Estimates for ideal, clean interfaces

Cu3Au (111)/FeSi-structured CoSi (001)
functional: ML-r2SCAN+rVV10
remark: this method has passed no lab check, and failed one on pairs that react
work of separation: 2.9 J/m²

fcc Co (111) on Hg3S2Cl2 (100)
functional: ML-r2SCAN+rVV10
remark: this method failed a lab check: work of separation
work of separation: 2.24 J/m²

In (110) on NdOCl (001)
functional: ML-r2SCAN+rVV10
remark: this method failed a lab check: work of separation
work of separation: 0.24 J/m²

P-62m Pd2Si(0001) on 4H SiC(0001)A
functional: ML-r2SCAN+rVV10
remark: this method failed a lab check: work of separation
work of separation: 4.12 J/m²

WB2 (0001) on SrMg2As2 (10-11)
functional: ML-r2SCAN+rVV10
remark: this method failed a lab check: work of separation
work of separation: 1.76 J/m²

Ti2AlN (10-10) on TiH2 (112)
functional: ML-r2SCAN+rVV10
work of separation: 2.66 J/m²

P4132 Mo3Al2C(100) on P-3m1 Zr5Te6(11-20)
functional: ML-r2SCAN+rVV10
work of separation: 3.22 J/m²

Ti4O5 (100) on Ni2Ge (100)
functional: ML-r2SCAN+rVV10
work of separation: 2.69 J/m²

LaCd (111) on AlN (11-20)
functional: ML-r2SCAN+rVV10
remark: this method failed a lab check: work of separation
work of separation: 1.57 J/m²

Im-3m Ta(110) on Pm-3m CsCl(110)
functional: ML-r2SCAN+rVV10
remark: this method failed a lab check: work of separation
work of separation: 0.48 J/m²

Nb2GaC (0001) on CoSi2 (111)
functional: ML-r2SCAN+rVV10
work of separation: 4.32 J/m²

VN (100) on MgPd (111)
functional: ML-r2SCAN+rVV10
work of separation: 1.77 J/m²